Estimates, from a fitted model

# ML-estimated a lattice parameter [Å]; ML-estimated characteristic Debye temperature [K]; ML-estimated formation enthalpy [eV/atom]; ML-estimated coefficient of linear thermal expansion [ppm/K]
CsH8CrBr2O8 (I-42m): 7.91, 205, -1.07, 31.1
AlYbNiO4 (aluminum ytterbium nickel oxide) (R-3m): 4.656, 481, -2.90, 6.9
Pr-Mg-Ni compound PrMgNi (P-62m): 7.64, 233, -0.25, 15.7
InCrZrS4 (indium chromium zirconium sulfide) (Fd-3m): 9.47, 262, -1.19, 10.6
Ni3PAs (I4/mcm): 5.830, 344, -0.43, 13.3
Sr-Pd-Au compound SrPdAu2 (R-3m): 5.283, 194, -0.58, 15.7
Sr0.3Eu0.7Se (strontium europium selenide) (Fm-3m): 6.72, 227, -2.33, 13.4
Ir-Pt compound Ir0.06Pt0.94 (Fm-3m): 5.204, 231, 0.06, 8.8
RbNaTe (rubidium sodium telluride) (P4/nmm): 5.227, 166, -1.16, 33.1
Hf2MnRu5Si2 (hafnium manganese ruthenium silicide) (P4/mbm): 8.26, 367, -0.74, 8.4
Pr0.4Sm0.6Sc0.95Sb (praseodymium samarium scandium antimonide) (I4/mmm): 4.494, 252, -1.05, 12.5
Sr6Sc2Ti4O17 (strontium scandium titanium oxide) (P6_3/mmc): 5.308, 528, -3.51, 10.0
Tm-In-Pd compound Tm2InPd2 (P4/mbm): 7.67, 214, -0.91, 13.7
SmGe2Rh3 (P6/mmm): 5.783, 397, -0.86, 9.3
Y6Te3O14 (P3): 7.84, 364, -2.96, 10.3
Cs3TaS8 (cesium tantalum sulfide) (I-42m): 9.13, 150, -1.04, 33.4
BrKO4Pb4 (P4/n): 8.38, 147, -1.29, 25.0
La2CoGaO6 (lanthanum cobalt gallium oxide) (R-3c): 5.761, 440, -2.83, 11.3
Ho3Ni6I2 (holmium nickel iodide) (Im-3m): 6.86, 218, -0.67, 15.5
HfAg2F6 (P-31m): 5.631, 197, -2.73, 20.7
Ba-Zn compound BaZn2 (Fd-3m): 7.77, 158, -0.21, 20.4
EuLa0.5Sm1.5S4 (europium lanthanum samarium sulfide) (I-43d): 9.58, 269, -2.39, 12.3
Dy3In3SnGe2 (dysprosium indium tin germanide) (P-62m): 7.20, 229, -0.65, 15.6
Co-Cu-Cr-Ga compound Co1.71Cu0.29CrGa (F-43m): 6.276, 383, -0.16, 13.3